Surrogate-model predictions

MgO (Fm-3m), Ni migration by the vacancy mechanism, rock-salt, on Mg's site, paired with a vacancy of Mg, charge 0; ML-estimated r2SCAN; migration barrier 2.65 eV